# ML estimates for materials that may not exist (not first-principles results)

Pb10O4(BO3)3Br3 (space group Cc) was studied in ML-DFT (r2SCAN), where its electron effective mass m* equals 0.86 m_e.

K3Ca3US8 (space group R-3m) was studied in ML-r²SCAN+rVV10, where its electron effective mass m* equals 11.0 m_e.

Within ML-DFT (r2SCAN), Pr3AsS5Br2 (space group Cc) is found to have an electron effective mass m* of 1.50 m_e.

Within ML-r²SCAN+rVV10, Rb2Li2SiS4 (space group C2/c) is found to have an electron effective mass m* of 0.62 m_e.

Rb17ScSn14Sb9N7 (space group P-1) was studied in ML-r²SCAN+rVV10, where its electron effective mass m* equals 0.82 m_e.

Mn3Cr2P13O40 (space group R3m) was studied in ML-r²SCAN+U, where its electron effective mass m* equals 15.7 m_e.

YAl3Ag16Br7F21 (space group P21) was studied in ML-r²SCAN+U, where its electron effective mass m* equals 0.48 m_e.

In7Ir9S24 (space group R3) was studied in ML-HSE06 with spin-orbit coupling where it matters, where its electron effective mass m* equals 0.70 m_e.

RbSrVSe4 (space group P21/m) was studied in ML-r²SCAN+rVV10, where its electron effective mass m* equals 1.93 m_e.

Within ML-r²SCAN+rVV10, Na2MgZr2Te6 (space group P-31m) is found to have an electron effective mass m* of 0.69 m_e.

Within ML-r²SCAN+U, CrSiF6·4H2O (space group P21/c) is found to have an electron effective mass m* of 15.9 m_e.

Within ML-r²SCAN+rVV10, Cs5SrTaHg2S8 (space group P21/m) is found to have an electron effective mass m* of 0.90 m_e.

Within ML-r²SCAN+rVV10, C7H10O4W2 (space group Cc) is found to have an electron effective mass m* of 7.0 m_e.

Within ML-DFT (r2SCAN), Na3ScGa4Si7O23 (space group P21) is found to have an electron effective mass m* of 0.51 m_e.

Ba3CaLa2Tl2Cu2Se10 (space group C2/m) was studied in ML-r²SCAN+rVV10, where its electron effective mass m* equals 0.96 m_e.

Within ML-DFT (r2SCAN), YSc2Zn2FeN9 (space group C2/m) is found to have an electron effective mass m* of 1.98 m_e.

LiZr2Ir2CuSn2 (space group R3m) was studied in ML-r²SCAN+rVV10, where its electron effective mass m* equals 1.10 m_e.

HgGaSCl (space group P3m1) was studied in ML-r²SCAN+rVV10, where its electron effective mass m* equals 0.261 m_e.

Within ML-r²SCAN+rVV10, ScIn7O12 (space group R-3) is found to have an electron effective mass m* of 0.257 m_e.

Y3TeBr3Cl4 (space group P3m1) was studied in ML-r²SCAN+rVV10, where its electron effective mass m* equals 1.41 m_e.

Within ML-r²SCAN+rVV10, Na2YInSe4 (space group Pmn21) is found to have an electron effective mass m* of 0.38 m_e.

Within ML-DFT (r2SCAN), CeAsH (space group P63/mmc) is found to have an electron effective mass m* of 2.9 m_e.

CsEuBrCl2 (space group P4/mbm) was studied in ML-r²SCAN+rVV10, where its electron effective mass m* equals 0.45 m_e.

BiZn7O3F13 (space group P21/m) was studied in ML-r²SCAN+rVV10, where its electron effective mass m* equals 0.60 m_e.